| Crystal | Symmetry | Functional | Photon energy at which the direct absorption coefficient reaches 10 μm⁻¹ [eV] |
|---|---|---|---|
| Cs3BeF5 | I4/mcm | ML-r2SCAN shifted to the HSE06 gap | 9.49 |
| Al<sub>2</sub>Mg<sub>2</sub>TeSe<sub>3</sub> | C2 | ML-r2SCAN shifted to the HSE06 gap | 3.75 |
| HgBi6O4(AsO4)4 | P-1 | ML-r2SCAN shifted to the HSE06 gap + SOC | 4.37 |
| La<sub>2</sub>Br<sub>3</sub>Cl<sub>3</sub> | P-6 | ML-r2SCAN+rVV10 shifted to the HSE06 gap | 5.44 |
| Sn<sub>3</sub>Na<sub>2</sub>OF<sub>12</sub> | R-3m | ML-r2SCAN shifted to the HSE06 gap | 6.96 |
| SnIn<sub>2</sub>S<sub>4</sub> | Cmcm | ML-r2SCAN shifted to the HSE06 gap | 2.09 |
| HfSc<sub>2</sub>Cs<sub>2</sub>S<sub>6</sub> | C2/m | ML-r2SCAN+rVV10 shifted to the HSE06 gap | 3.46 |
| Ni<sub>3</sub>Ga<sub>2</sub>Cr<sub>3</sub>AlO<sub>12</sub> | Imma | ML-r2SCAN+U shifted to the HSE06 gap | 4.74 |
| Al<sub>2</sub>Se<sub>5</sub> | P2/m | ML-r2SCAN+rVV10 shifted to the HSE06 gap | 2.77 |
| Al<sub>8</sub>Bi<sub>3</sub>LaO<sub>20</sub> | Pm | ML-r2SCAN+U shifted to the HSE06 gap | 3.14 |
| C<sub>12</sub>H<sub>22</sub>As<sub>6</sub>O<sub>10</sub> | P-1 | ML-r2SCAN+rVV10 shifted to the HSE06 gap | 6.00 |
| Fr2RbBiBr6 | P21/c | ML-r2SCAN+rVV10 shifted to the HSE06 gap | 4.38 |